Source of all values: a machine-learned model estimating the named method's output, not calculations or measurements. Some random noise has been added.

Property: bulk-to-interface transfer energy (dopant energy at the best interface site minus that in the semiconductor); system: the Sb_Si substitutional defect at the junction of LaIr2 and Si(110) (remark: an idealized interface); surrogate r2SCAN value: -1.27 eV.
The table lists the surrogate r2SCAN segregation energy per dopant atom for one B atom in an interstitial position sitting between the Cd (hcp) film and the Si(001) surface (remark: an idealized interface) as -2.1 eV.
Note on substitutional Sn at the boundary between Si(110) and a film of VN (remark: an idealized interface): solute segregation energy (energy with the dopant at its preferred interface site less that with it in the semiconductor) with surrogate r2SCAN is about -0.36 eV.
For the interface segregation energy (referenced to the dopant inside the semiconductor, negative if the best interface site attracts it) of an extra C atom between lattice sites sitting between the Zr3Au film and the Si(110) surface (remark: an idealized interface), surrogate r2SCAN yields about -3.0 eV.
We consider an extra Na atom between lattice sites at the Ge(111) face beneath a layer of Y (remark: an idealized interface), for which the surrogate r2SCAN bulk-to-interface transfer energy (dopant energy at the best interface site minus that in the semiconductor) is -1.88 eV.
